{"compound": "cubic Nb2FeSrO6", "space_group": "Fm-3m", "method": "ML-r2SCAN", "tensile modulus [GPa]": 250}
{"compound": "tetragonal Sr4AlZn3Si2Ge6Pt4", "space_group": "I-4m2", "method": "ML-r2SCAN", "intensity reflection coefficient at 633 nm [%]": 47.2}
{"compound": "LuAlSi7RuPt3", "space_group": "Pmma", "method": "ML-r2SCAN", "tensile modulus [GPa]": 205}
{"compound": "tetragonal GaAcO3", "space_group": "I4/mcm", "method": "ML-r2SCAN shifted to the HSE06 gap", "refractive index along the c axis at 589 nm": 2.07}